Output of a DFT surrogate (not first-principles results):

ordered Ga0.25Al0.75As [P-43m, no. 215], Sn-for-As substitution, in the growth that favours it most / ML-r2SCAN with HSE06 band edges (remark: further charges may be stable) / midgap formation energy 1.39 eV
non-crystalline GaSiBAlOxNy (Ga:Si:B:Al = 45:24:15:16, O:N = 50:50) / ML-r2SCAN+rVV10 (remark: a learned potential made the glass) / density ρ 3.84 g/cc